Surrogate-model predictions

Within ML-predicted hybrid DFT (HSE06), the Fe–Zn complex (Fe(Al)–Zn(Al)) in α-aluminum(III) oxide is found to have an Eb (> 0 is attractive) for (Fe(Al)-Zn(Al))^{-2} from Fe(Al)^{-1} + Zn(Al)^{-1} of -0.4 eV.

Ca on Ga's site next to S on As's site in zinc-blende GaAs [F-43m] was studied in ML-estimated hybrid DFT (HSE06), where its Eb (> 0 is attractive) for (Ca(Ga)-S(As))^{0} from Ca(Ga)^{-1} + S(As)^{+1} equals 0.82 eV.

The Re–vacancy complex (Re(C)–Vac(C)) in 4H-carborundum was studied in ML-estimated hybrid DFT (HSE06), where its Eb (> 0 is attractive) for (Re(C)-Vac(C))^{+2} from Re(C)^{+1} + Vac(C)^{+1} equals 1.81 eV.

Within surrogate hybrid DFT (HSE06), the Ba–Mo complex (Ba(Ga)–Mo(Ga)) in β-gallium sesquioxide [C2/m] is found to have an Eb (> 0 is attractive) for (Ba(Ga)-Mo(Ga))^{0} from Ba(Ga)^{-1} + Mo(Ga)^{+1} of 0.53 eV.

The Ge–vacancy complex (Ge(Zn)–Vac(O)) in wurtzite zinc monoxide was studied in surrogate hybrid DFT (HSE06), where its Eb (> 0 is attractive) for (Ge(Zn)-Vac(O))^{+2} from Ge(Zn)^{+2} + Vac(O)^{0} equals 0.43 eV.

The Ti–Cl complex (Ti(In)–Cl(i)) in ZB indium monophosphide was studied in surrogate hybrid DFT (HSE06), where its Eb (> 0 is attractive) for neutral defects equals 0.99 eV.

The Mg–Cl complex (Mg(Ga)–Cl(i)) in α-gallium mononitride was studied in estimated hybrid DFT (HSE06), where its Eb (> 0 is attractive) for (Mg(Ga)-Cl(i))^{0} from Mg(Ga)^{-1} + Cl(i)^{+1} equals 1.13 eV.

Ga on Sn's site next to Mg on Sn's site in rutile SnO2 [P42/mnm] was studied in ML-predicted hybrid DFT (HSE06), where its Eb (> 0 is attractive) for (Ga(Sn)-Mg(Sn))^{-2} from Ga(Sn)^{-1} + Mg(Sn)^{-1} equals 0.09 eV.

Within ML-predicted hybrid DFT (HSE06), a vacancy of La next to interstitial Mn in hexagonal La2O3 [P-3m1] is found to have an Eb (> 0 is attractive) for EF at midgap of 2.77 eV.

Within ML-estimated hybrid DFT (HSE06), the In–Zr complex (In(O)–Zr(In)) in bixbyite diindium trioxide [Ia-3] is found to have an Eb (> 0 is attractive) for (In(O)-Zr(In))^{+6} from In(O)^{+5} + Zr(In)^{+1} of -1.32 eV.

The B–Li complex (B(C)–Li(C)) in carbon [Fd-3m] was studied in ML-predicted hybrid DFT (HSE06), where its Eb (> 0 is attractive) for neutral defects equals 3.1 eV.

A vacancy of O next to interstitial Be in α-quartz SiO2 [P3221] was studied in estimated hybrid DFT (HSE06), where its Eb (> 0 is attractive) for (Vac(O)-Be(i))^{+1} from Vac(O)^{0} + Be(i)^{+1} equals 1.82 eV.

Within estimated hybrid DFT (HSE06), the Si–K complex (Si(Se)–K(i)) in zinc-blende ZnSe is found to have an Eb (> 0 is attractive) for (Si(Se)-K(i))^{0} from Si(Se)^{-1} + K(i)^{+1} of 0.72 eV.

The Nb–Ni complex (Nb(Hf)–Ni(i)) in monoclinic hafnium(IV) oxide [P21/c] was studied in ML-estimated hybrid DFT (HSE06), where its Eb (> 0 is attractive) for neutral defects equals 0.41 eV.

Within estimated hybrid DFT (HSE06), Mo on Ge's site next to Si on Ge's site in rutile GeO2 [P42/mnm] is found to have an Eb (> 0 is attractive) for (Mo(Ge)-Si(Ge))^{+2} from Mo(Ge)^{+2} + Si(Ge)^{0} of 0.16 eV.

The Hf–vacancy complex (Hf(Si)–Vac(N)) in β-trisilicon tetranitride was studied in ML-hybrid DFT (HSE06), where its Eb (> 0 is attractive) for EF at the CBM equals 1.2 eV.

The Ge–Nb complex (Ge(Y)–Nb(Y)) in bixbyite yttrium sesquioxide was studied in ML-predicted hybrid DFT (HSE06), where its Eb (> 0 is attractive) for (Ge(Y)-Nb(Y))^{-1} from Ge(Y)^{-1} + Nb(Y)^{0} equals 0.48 eV.

The Ga–Na complex (Ga(Zn)–Na(Zn)) in zinc-blende ZnS [F-43m] was studied in estimated hybrid DFT (HSE06), where its Eb (> 0 is attractive) for EF at the CBM equals -0.01 eV.

The Ag–P complex (Ag(Ti)–P(Ti)) in rutile titanium(IV) oxide was studied in surrogate hybrid DFT (HSE06), where its Eb (> 0 is attractive) for neutral defects equals 3 eV.

Si on Zr's site next to Sn on Zr's site in monoclinic ZrO2 [P21/c] was studied in ML-hybrid DFT (HSE06), where its Eb (> 0 is attractive) for (Si(Zr)-Sn(Zr))^{0} from Si(Zr)^{0} + Sn(Zr)^{0} equals 0.31 eV.

Within ML-estimated hybrid DFT (HSE06), the La–N complex (La(Sc)–N(O)) in cubic scandium sesquioxide [Ia-3] is found to have an Eb (> 0 is attractive) for (La(Sc)-N(O))^{-1} from La(Sc)^{0} + N(O)^{-1} of 0.02 eV.

Within ML-estimated hybrid DFT (HSE06), the O–Ti complex (O(N)–Ti(B)) in h-boron nitride [P63/mmc] is found to have an Eb (> 0 is attractive) for EF at the CBM of 2.35 eV.

The Mn–vacancy complex (Mn(Zr)–Vac(Zr)) in ordered Hf0.5Zr0.5O2 [Pc] (an ordered alloy) was studied in ML-predicted hybrid DFT (HSE06), where its Eb (> 0 is attractive) for (Mn(Zr)-Vac(Zr))^{-5} from Mn(Zr)^{-1} + Vac(Zr)^{-4} equals -0.25 eV.

The Li–Y complex (Li(Si)–Y(Zr)) in zircon-type ZrSiO4 was studied in ML-estimated hybrid DFT (HSE06), where its Eb (> 0 is attractive) for (Li(Si)-Y(Zr))^{-2} from Li(Si)^{-1} + Y(Zr)^{-1} equals 0.03 eV.